Estimated by a model fitted to DFT

Task: estimate the ML-predicted HSE06 result for a nearest-neighbor pair of a vacancy on the Hf site and Mo in place of one Hf atom in monoclinic HfO2 (remark: shallow levels aren't counted).
Answer: energy of the +1/-2 transition above the valence band top 1.53 eV